The following values are all machine-learning estimates of the named functional's results, rather than calculations or measurements. Some random noise has been added.

With estimated hybrid DFT (HSE06), the E_bind (positive = bound) for neutral pair from neutral constituents for the complex formed by Bi at the O position and B in an interstitial position in C-type Y2O3 is 3.2 eV.
For the pair binding energy (energy cost of separating the pair) for neutral defects of Pd on Ga's site next to interstitial Cu in wurtzite GaN (P63mc), estimated hybrid DFT (HSE06) yields 2.46 eV.
For the Ag(111)/Sr$_{2}$TiO$_{4}$(001) boundary decorated with 1.0e15 atoms/cm² of Si (remark: this method failed a lab check: a work of adhesion's change between two substrates), the relaxed separation work (lower of the values for leaving the impurity on the film or on the substrate) expected from estimated r2SCAN+rVV10 is about 1.2 J m-2.
In the estimated DFT (r2SCAN) description of the interface between Al(111) and AlF$_{3}$(01$\bar{1}$2) containing 0.45 ML of F (remark: not checked against measurements), the relaxed work of adhesion is 1.2 J m-2.
Within the estimated hybrid DFT (HSE06) approximation, the binding energy (positive if they attract) (between neutral defects) for Sc on Zn's site next to Y on Zn's site in zinc-blende ZnSe (F-43m) takes the value 0.76 eV.
System: one Bi atom in place of a host Si atom sitting between the Ti$_{3}$Pt$_{5}$ film and the Si(111) surface (remark: an idealized interface); functional: estimated DFT (r2SCAN); segregation energy per dopant atom: -1.0 eV.
At the estimated DFT (r2SCAN) level, the impurity-modified work of separation for an interface holding a sheet density of 1.1e15 Cl atoms per cm² between CuPd(110) and LaAlO$_{3}$(10$\bar{1}$4) (remark: not checked against measurements) is 0.6 J m-2.
For an interface between a-Al$_{0.6}$Nd$_{0.4}$O$_{1.5}$ and Si(001) containing a single C interstitial (remark: an idealized interface; a learned potential made the glass), we find the estimated DFT (r2SCAN) segregation energy (minimum dopant energy over interface sites minus its energy within the semiconductor) to be about -1.9 eV.
For the segregation energy (best interface site versus semiconductor bulk, negative values favour pile-up) of O at an interstitial site located at the Ge(111)/Ag (fcc) boundary (remark: an idealized interface), estimated DFT (r2SCAN) yields -0.8 eV.
In the case of the (Pt_Ga + Li_Ga) complex in monoclinic Ga2O3, the binding energy of the complex for neutral defects (positive means attraction) from estimated hybrid DFT (HSE06) is 1.8 eV.
Turning to Se substituting for Si at the SiGe$_{3}$(001) face beneath a layer of a-Al$_{0.7}$Ca$_{0.3}$O$_{1.35}$ (remark: an idealized interface; a learned potential made the glass), the estimated DFT (r2SCAN) dopant segregation energy amounts to about -0.95 eV.
The entry for Au(111) on WO$_{3}$(001) with 9.2 atoms of S per square nanometre trapped beneath the film (remark: this method failed a lab check: a work of adhesion's change between two substrates) records the estimated r2SCAN+rVV10 interfacial work of separation (both surfaces relaxed, impurity retained by the one that binds it more strongly) as 0.3 J m-2.
For the Ba(110)/LaB$_{6}$(111) boundary decorated with 1.1e15 B atoms per square centimetre (remark: not checked against measurements), the estimated DFT (r2SCAN) relaxed work of separation is 2.0 J m-2.
As for a complex of a Ta-on-Ga substitution and a Ta interstitial defect in CuAu-I ordered In0.5Ga0.5As (P-4m2, tetragonal, compositionally ordered alloy), the binding energy (positive if they attract) (between neutral defects) with estimated hybrid DFT (HSE06) comes out at 1.1 eV.
For reference, the estimated r2SCAN+rVV10 separation energy per unit area (after relaxation, impurity kept on the side that minimizes the energy) for BaO-terminated BaTiO$_{3}$(001) covered first with N at an areal density of 9.5 nm^-2 and then with Nb(110) (remark: this method failed a lab check: a work of adhesion's change between two substrates) is 1.3 J m-2.
